Machine-learning estimates, not calculations

formula	method	remark	W_sep [J/m^2]
P-6m2 zirconium monotelluride (11-20)/Fd-3m silicon(110) stack	ML-predicted r2SCAN+rVV10	this method failed a lab check: work of separation	1.79
Pm-3m TaIr3(100)/F-43m cadmium selenide (100) stack	ML-predicted r2SCAN+rVV10	this method failed a lab check: work of separation	2.71
Cmcm HfTe5(010) on I4/m Ga2Te5(100)	ML-predicted r2SCAN+rVV10	this method failed a lab check: work of separation	0.2
nickel monoaluminide (110) coating on barium fluoride (111)	ML-predicted r2SCAN+rVV10	this method failed a lab check: a work of adhesion's change between two substrates	0.75
I4_1/amd yttrium disilicide (103)/Pm-3m YbIn(100) stack	ML-predicted r2SCAN+rVV10	-	1.92
Pm-3m BaNbO3(100)/Fd-3m ScNi2(111) stack	ML-predicted r2SCAN+rVV10	-	2.61
P6_3/mmc niobium gallium carbide (0001)/P4/mbm rubidium tetrafluoroaluminate (001) stack	ML-predicted r2SCAN+rVV10	this method failed a lab check: work of separation	0.09
Pnma cobalt monoboride (210)/I4/mmm strontium orthotitanate (001) stack	ML-predicted r2SCAN+rVV10	this method failed a lab check: work of separation	1.46